- 2L-Ta2S3: ML-r2SCAN+rVV10 (remark: this method failed a lab check) work of separation W_sep 0.368 J m⁻²
- bilayer Na2MgTe2O6(H2O)2: ML-r2SCAN+rVV10 (remark: this method failed a lab check) work of separation W_sep 0.396 J m⁻²
- 2L-CrTe2: ML-r2SCAN+rVV10 (remark: this method failed a lab check) work of separation W_sep 0.509 J m⁻²
- 2L-SbAsO3: ML-r2SCAN+rVV10 (remark: this method failed a lab check) work of separation W_sep 0.358 J m⁻²
- 2L-CrAgP2S6: ML-r2SCAN+rVV10 (remark: this method failed a lab check) work of separation W_sep 0.252 J m⁻²
- 2L-TaPd2Te2: ML-r2SCAN+rVV10 (remark: this method failed a lab check) work of separation W_sep 0.374 J m⁻²
- 2L-AgBiP2Se6: ML-r2SCAN+rVV10 (remark: this method failed a lab check) work of separation W_sep 0.262 J m⁻²
- 2L-NiC2N2Te2: ML-r2SCAN+rVV10 (remark: this method failed a lab check) work of separation W_sep 0.256 J m⁻²